Estimates, from a fitted model

# ML-estimated highest Raman-active frequency [cm⁻¹]; ML-estimated polycrystalline bulk modulus [GPa]; ML-estimated formation enthalpy [eV/at.]; ML-estimated thermal conductivity [W/(m K)]
Fm-3m Zr0.71Nb0.29N = 560, 254, -1.7, 37
AlB1.95P0.05 = 960, 168, -0.15, 110
TlZnBO3 = 1257, 49.2, -1.9, 2.0
Ga2GeS3F2 = 496, 30.1, -1.4, 2.8
SrReH9 (P63/mmc, hexagonal) = 2093, 26.4, -0.22, 2.3
CaTeSO6 = 1154, 39.0, -1.9, 1.5
Sr2HoSbS6 = 357, 54, -1.7, 0.8
Ca2HfZrN4 = 668, 169, -1.8, 6.1
Cr13O34 = 1036, 23.7, -1.7, 4.0
Eu1.8Ir2O7Pr0.2 = 680, 199, -2.2, 4.4
Rb21CaMg2Nb3As14 = 333, 18.9, -0.63, 0.65
Mn3Ge2Te6 = 270, 28.3, -0.34, 1.6
KPd2Br5 = 259, 14.5, -0.8, 1.0
MgCl1.5F0.5 = 461, 34.8, -2.6, 4.1
K5InO4 = 484, 38.8, -1.6, 2.1
Cs2BaV4O12 = 984, 38.2, -2.6, 1.3